zinc-arsenic-selenium glass (19 at.% Zn, 30 at.% As and 51 at.% Se) by ML-r²SCAN with HSE06's shift (remark: a learned potential made the glass; this method failed a lab check) -> estimated Tauc gap 1.57 eV
NaZnP in P4/nmm, substitutional Al impurity at the Zn site (AlZn) by ML-r²SCAN with HSE06 band edges (remark: further charges may be stable) -> transition level above valence band (+1/0) 1.78 eV